Machine-learning estimates, not calculations

Calculations on P-3m1 Zr5Te6(11-20) on Fm-3m Au(110) with ML-estimated r2SCAN+rVV10 yield an ideal work of separation (W$_{sep}$) of 2.02 J/m^2.